# Values estimated by a neural network for possibly hypothetical materials

CInZr3 [Cmcm, No. 63] was studied in ML-DFT (r2SCAN), where its bulk modulus equals 128 GPa.
Within ML-DFT (r2SCAN), Al6Ca4O12Se [I-43m, No. 217] is found to have a bulk modulus of 96 GPa.
Within ML-DFT (r2SCAN), Hf3TiIr12 [P4/mmm] is found to have a bulk modulus of 304 GPa.
Zr4Ta3As16 [P4/mmm] was studied in ML-DFT (r2SCAN), where its bulk modulus equals 121 GPa.